Calculated results with some random noise added

approximate DFT-HSE06 run on wurtzite GaN, pair made of beryllium on the gallium site and phosphorus on the nitrogen site (remark: Be_Ga–P_N can rearrange into a lower defect) finished: donor level (0/+1) above E_v = 0.55 eV
approximate DFT-HSE06 run on tungstenite (WS₂) in P6₃/mmc, pair made of rhenium on the tungsten site and a hydrogen interstitial defect finished: transition level (0/+2) above E_v = 0.35 eV
approximate DFT-HSE06 run on α-quartz SiO₂, pair made of carbon on the oxygen site and carbon on the silicon site finished: donor level (0/+1) above E_v = 3.46 eV
approximate DFT-HSE06 run on β-Si₃N₄, pair made of germanium on the silicon site and silicon on the nitrogen site (remark: Ge_Si–Si_N(+1) can rearrange into a lower defect; the host may rearrange around Ge_Si–Si_N(+1); Ge_Si–Si_N can rearrange into a lower defect) finished: double donor level (+1/+2) above E_v = 0.95 eV
approximate DFT-HSE06 run on indium gallium zinc oxide InGaZnO₄ in P2/m, pair made of lithium on the zinc site and a zinc vacancy, long-range-ordered alloy finished: triple acceptor level (-3/-2) above E_v = 2.04 eV
approximate DFT-HSE06 run on m-HfO₂, pair made of titanium on the hafnium site and an oxygen self-interstitial finished: transition level (-4/-3) above E_v = 5.64 eV
approximate DFT-HSE06 run on MgO in Fm-3m, B on Mg's site next to Ti on Mg's site (remark: B_Mg–Ti_Mg can rearrange into a lower defect) finished: double donor level (+1/+2) above E_v = 5.17 eV
approximate DFT-HSE06 run on BN in F-43m, pair made of carbon on the nitrogen site and a boron vacancy (remark: C_N–v_B(-3) may not be converged; C_N–v_B can rearrange into a lower defect) finished: triple acceptor level (-3/-2) above E_v = 4.14 eV